Properties predicted by machine learning (not first-principles results):

Compound, Symmetry, Method, Result
Na2GdScSe4, P21, ML-r2SCAN+rVV10, mean electron effective mass 1.05 m_e
ZrNiSiMg, "F4̄3m, no. 216", ML-DFT-r2SCAN, plasma frequency 2.91 eV
Y₂Bi₄Te₉, "P3̄c1, no. 165", ML-r2SCAN+rVV10, mean electron effective mass 0.60 m_e
Ti5Hf3, Pmn21, ML-DFT-r2SCAN, predicted band gap 0.00 eV